Machine-learning estimates, not calculations

Pnma Ni2Si(101) on Pnma Sr2Sn(001) by ML-r2SCAN+rVV10 (remark: this method failed a lab check: work of separation) -> work of separation W_sep 1.95 J/m2
Pm-3m Sc3InN(110) on Pm-3m Sr3SnO(110) by ML-r2SCAN+rVV10 -> work of separation W_sep 1.28 J/m2